Surrogate-model predictions

the interface between Ba(110) and PdCoO₂(011̄2) was studied in ML-r2SCAN+rVV10 (remark: this method has passed no lab check, and failed one on pairs that react), where its work of interfacial separation per unit area equals 2.21 J/m².